Surrogate-model predictions

A missing silicon atom paired with a chromium interstitial in diamond cubic Si (space group Fd-3m) was studied in estimated HSE06 (remark: shallow levels aren't counted), where its +1/0 thermodynamic level (from VBM) equals 0.27 eV.